## monoclinic Ba8Rh2S (C2/m, monoclinic)
ML-r²SCAN+rVV10 results
interband ε2 (2 eV): 8.7

## orthorhombic Hf6Zr2Ti4Mn3Ni (Cmc21, orthorhombic)
ML-r2SCAN meta-GGA results
interband ε2 (2 eV): 22.5

## tetragonal NdAsTe (P4/nmm, tetragonal)
ML-r²SCAN+rVV10 results
interband ε2 (2 eV): 4.03

## CaCu3Zn2 (Cmcm)
ML-r2SCAN meta-GGA results
interband ε2 (2 eV): 12.4

## monoclinic Sr3Ga2Sn4 (C2/m, monoclinic)
ML-r2SCAN meta-GGA results
interband ε2 (2 eV): 21.4

## orthorhombic Te4Al3Ir (Pmmm, orthorhombic)
ML-r2SCAN meta-GGA results
interband ε2 (2 eV): 5.11

## ScCuZn11 (P3m1)
ML-r2SCAN meta-GGA results
interband ε2 (2 eV): 24.0

## Zn3In4Ga2Au6 (I4/mcm)
ML-r2SCAN meta-GGA results
interband ε2 (2 eV): 18.5